crystal, symmetry, system, method, remark, result
Co2Ge3Te3, R-3, "oxygen in an interstitial position, growth conditions most conducive to defect formation", ML-r2SCAN with HSE06 band edges, further charges may be stable, defect formation energy with E_F halfway between the VBM and CBM 1.55 eV
La2CuSbSe4S, Pnma, gadolinium on the lanthanum site, "an ML model of the study of a defect (r2SCAN+rVV10, against HSE06's band edges)", further charges may be stable, "E_form (mid-gap Fermi level, growth conditions favoring the defect) 0.08 eV"
Na18Tl12Te5Pd15S25, Cc, "P on S's site, in the growth that favours it most", ML-r2SCAN with HSE06 band edges, further charges may be stable, defect formation energy with E_F halfway between the VBM and CBM 1.51 eV
Mg4InPSe4, P63mc, aluminum on the phosphorus site, "an ML model of the study of a defect (r2SCAN+rVV10, against HSE06's band edges, with one trapped carrier's self-interaction removed)", further charges may be stable, "E_form (mid-gap Fermi level, growth conditions favoring the defect) 3.10 eV"
Ca3SiO5, P63mc, interstitial H, "an ML model of the study of a defect (r2SCAN, against HSE06's band edges)", further charges may be stable, "E_form (mid-gap Fermi level, growth conditions favoring the defect) 0.83 eV"
Sm3Cu3Sb4, I-43d, interstitial H, "an ML model of the study of a defect (r2SCAN, against HSE06's band edges)", further charges may be stable, "E_form (mid-gap Fermi level, growth conditions favoring the defect) 1.47 eV"
Ba2Ta2O7, C2/m, "tungsten on the tantalum site, growth conditions most conducive to defect formation", ML-r2SCAN with HSE06 band edges, further charges may be stable, defect formation energy with E_F halfway between the VBM and CBM 0.19 eV
orthorhombic Zr3N4, -, yttrium on the zirconium site, "an ML model of the study of a defect (r2SCAN, against HSE06's band edges)", further charges may be stable, "E_form (mid-gap Fermi level, growth conditions favoring the defect) 1.19 eV"
Ca9Mg5Ni6O20, P-43m, "oxygen vacancy, growth conditions most conducive to defect formation", ML-r2SCAN with HSE06 band edges, further charges may be stable, defect formation energy with E_F halfway between the VBM and CBM 1.93 eV
BaBe2Si2O7, Pmn21, "palladium on the barium site, growth conditions most conducive to defect formation", ML-r2SCAN with HSE06 band edges, further charges may be stable, defect formation energy with E_F halfway between the VBM and CBM 1.96 eV
Ba2RhNbO6, P63/mmc, lanthanum on the barium site, "an ML model of the study of a defect (r2SCAN, against HSE06's band edges)", further charges may be stable, "E_form (mid-gap Fermi level, growth conditions favoring the defect) 0.58 eV"
GaAlTe2, I4/mcm, "gallium-on-tellurium antisite, growth conditions most conducive to defect formation", ML-r2SCAN+rVV10 with HSE06 band edges, further charges may be stable, defect formation energy with E_F halfway between the VBM and CBM 1.88 eV
Cu2CdGeTeSe3, Cm, "Hf on Ge's site, in the growth that favours it most", ML-r2SCAN+rVV10 with HSE06 band edges, further charges may be stable, defect formation energy with E_F halfway between the VBM and CBM 1.12 eV
Cu2GaAlTe4, I-4, "nitrogen in an interstitial position, growth conditions most conducive to defect formation", ML-r2SCAN+rVV10 with HSE06 band edges, further charges may be stable, defect formation energy with E_F halfway between the VBM and CBM 3.55 eV
Rb3AlAs2, P-1, "arsenic vacancy, growth conditions most conducive to defect formation", ML-r2SCAN+rVV10 with HSE06 band edges, further charges may be stable, defect formation energy with E_F halfway between the VBM and CBM 0.48 eV
CdAlSbS, R3m, "F on S's site, in the growth that favours it most", ML-r2SCAN+rVV10 with HSE06 band edges, further charges may be stable, defect formation energy with E_F halfway between the VBM and CBM 1.54 eV